# Properties predicted by machine learning for possibly hypothetical materials

Sr<sub>2</sub>Gd<sub>2</sub>DyAmO<sub>8</sub> (space group #15); ML-r2SCAN; α<sub>el</sub> 26.7 Å³ per formula unit
BaAg<sub>2</sub>SnTe<sub>3</sub>S (space group #1); ML-r2SCAN and r2SCAN+rVV10; α<sub>el</sub> 42.7 Å³ per formula unit